Learned estimates of DFT results for possibly hypothetical materials (not simulated directly)

Calculations on monoclinic PoOCl2 in P21 with ML-r²SCAN+rVV10 and r²SCAN yield an energy harvesting figure of merit in the optimum orientation of 2.06 GPa.